## Ra5Ta4In2RuO20 (P3), (0001) surface
ML-RPBE results
H adsorption energy (RPBE): -0.6 eV

## tetragonal Tb2O2Te (101)/cubic GaP (110) heterostructure
ML-r2SCAN+rVV10 with HSE06 band edges results
remark: 4f levels left out
VBM of Tb2O2Te relative to GaP: 1.0 eV